# Neural-network predictions for possibly hypothetical materials (not first-principles results)

formula, symmetry, system, functional, ΔE_H (RPBE) [eV]
Pt2AuB2, I4/mmm, (103) surface, ML-RPBE, -0.22